Machine-learning estimates, not calculations

Compound; Symmetry; System; Method; Remark; Result
α-quartz SiO2; P3221; Ga on Si's site next to P on O's site; surrogate HSE06; shallow levels aren't counted; (0/-) thermodynamic transition level above the valence band edge 4.29 eV
wurtzite GaN; P63mc; Ca on Ga's site next to Ta on Ga's site; ML-HSE06; shallow levels aren't counted; (+/0) thermodynamic transition level above the valence band edge 2.99 eV
diamond-cubic Ge; -; pair made of the O interstitial and the Li interstitial; ML-predicted HSE06; -; binding energy Eb (neutral pair from neutral constituents, energy released on pairing) 0.38 eV
4H-SiC; P63mc; Ag on Si's site next to Ge on Si's site; ML-HSE06; -; binding energy Eb (Ag_Si^× + Ge_Si^× → (Ag_Si–Ge_Si)^×, energy released on pairing) -0.07 eV
β-Ga2O3; -; pair made of W replacing Ga and Mg replacing Ga; estimated HSE06; -; binding energy Eb (Mg_Ga′ + W_Ga^•• → (Mg_Ga–W_Ga)^•, energy released on pairing) 0.87 eV
MgO; Fm-3m; Nb on Mg's site next to interstitial vanadium (V, which isn't a vacancy); estimated HSE06; -; binding energy Eb (Nb_Mg^••• + vanadium_i^•• → (Nb_Mg–vanadium_i)^•••••, energy released on pairing) -1.98 eV
rhombohedral perovskite LaAlO3; -; pair made of Sn replacing La and Sb replacing La; surrogate HSE06; -; binding energy Eb (Sb_La^× + Sn_La′ → (Sb_La–Sn_La)′, energy released on pairing) 0.35 eV
wurtzite AlN; P63mc; Mn on Al's site next to interstitial Cr; surrogate HSE06; shallow levels aren't counted; (3+/2+) thermodynamic transition level above the valence band edge 0.01 eV